Neither calculated nor measured, every value below is a machine-learned model's estimate of what the named method would find. Some random noise has been added.

Method: surrogate HSE06; property: overall cluster binding energy (all species neutral, positive when more stable than the fully separated parts); structure: a vacancy decorated with three C and one Be on adjacent substitutional sites in diamond cubic Si; value: 3.0 eV.
Surrogate HSE06 pairing energy for neutral defects (isolated defects minus complex) for the ($\mathrm{Ca_{Ge}}$–$\mathrm{Sr_{Ge}}$) defect complex in α-quartz germanium oxide: about 2.03 eV.
The predicted binding energy of the complex (neutral pair from neutral constituents, energy cost of separating the pair) for a pair made of a Te-site vacancy and Cu incorporated on the Cd sublattice (VTe–CuCd) in cubic cadmium telluride, using surrogate HSE06, is about 1.3 eV.
Surrogate r2SCAN puts the energy of segregation (dopant at the optimal interface site minus dopant in the semiconductor) for a single Ta interstitial located at the SiGe(100)/VPt3 boundary (remark: an idealized interface) at about -3.3 eV.
For reference, the surrogate r2SCAN film-substrate work of separation (including relaxation, with the impurity remaining on the surface where it is more stable) for Mo5Si3(101) covered first with Zr at 0.60 monolayer coverage and then with Ag(111) (remark: not checked against measurements) is 2.3 J/m^2.
We consider a lanthanum dopant on a cerium site neighboring a carbon dopant on an oxygen site in ceria (CeO2) (Fm-3m), for which the surrogate HSE06 pair binding energy (positive if bound) for neutral defects is -0.34 eV.
In this work, the binding energy of the complex for neutral pair from neutral constituents (isolated defects minus complex) for Hf$_{\mathrm{Ge}}$-Pt$_{\mathrm{i}}$ in zinc-blende SiGe (#216, an ordered alloy) at the surrogate HSE06 level is about 2.54 eV.
The relaxed work of adhesion that surrogate r²SCAN+rVV10 assigns to the Pd(111)/RuO2(110) interface after the addition of 7.7e14 H atoms per square centimetre (remark: this method has passed no lab check, and failed one on pairs that react) is 1.2 J/m^2.
Based on surrogate r2SCAN, the best-site segregation energy for one Zn atom in place of a host Si atom located at the SiGe(100)/Au boundary (remark: an idealized interface) is estimated at about -0.75 eV.
The surrogate r2SCAN functional places the relaxed film-substrate work of separation for an interface holding 13.4 atoms of N per square nanometre between Ba(110) and TaN-terminated Ta2N(10-11) (remark: not checked against measurements) at 2.18 J/m^2.
In this work, the defect binding energy (pair and separate parts all uncharged, positive means bound) for one Cl atom in place of a host Se atom and a vacancy on the W sublattice side by side in 1L WSe2 at the surrogate HSE06 level is about 1.9 eV.
For Tl(0001) bonded to Mo2C(110) with 3.3e14 atoms/cm² of H in between (remark: this method has passed no lab check, and failed one on pairs that react), the relaxed separation work (lower of the values for leaving the impurity on the film or on the substrate) expected from surrogate r²SCAN+rVV10 is 1.7 J/m^2.
The surrogate HSE06 number for the defect binding energy (pair and separate parts all uncharged, positive means bound) of one H atom adsorbed on the sheet in the first coordination shell of Al substituting for W in 1L WSe2 is 1.9 eV.
For the E<sub>bind</sub> (neutral pair from neutral constituents, > 0 is attractive) of a defect pair of interstitial carbon and interstitial sulfur (C<sub>i</sub>–S<sub>i</sub>) in germanium, surrogate HSE06 yields 1.1 eV.
